Estimates, from a fitted model

Columns: ML-estimated band gap [electronvolts]; ML-estimated enthalpy of formation [eV/atom]; ML-estimated Debye temperature [K]
GeHg$_2$S$_4$ 2.2, -0.35, 190
Pd0.25Br0.75I 1.2, -0.18, 110
Rb0.92K0.08PbCO3F 4.3, -1.88, 230
Ge$_{0.93}$Cr$_{0.07}$MoO$_4$ 1.6, -2.00, 550
Ba$_{0.01}$Sr$_{0.99}$CdSiS$_4$ 3.6, -1.33, 270
As$_{0.09}$P$_{0.91}$ 0.44, -0.04, 300
iron ruthenium antimonide Fe$_{0.9}$Ru$_{0.1}$Sb$_2$ 0.03, -0.08, 340
lanthanum aluminum iron oxide La$_2$AlFeO$_6$ 2.4, -3.25, 510
Se$_6$Te$_2$Zr 1.0, -0.52, 170
Al$_2$Li$_2$OSe$_3$ 4.0, -1.66, 330
CdSe$_{0.63}$Te$_{0.37}$ 1.4, -0.64, 170
EuSbO4 3.7, -2.57, 410
BaNb$_2$O$_9$Sb$_2$ 3.3, -2.49, 360
Zr-Ir-Sn compound Zr$_2$Ir$_3$Sn$_2$ 0.59, -0.84, 280
VAgP4O13 2.3, -2.20, 400
lithium calcium europium selenide LiCa$_2$EuSe$_4$ 2.0, -2.01, 240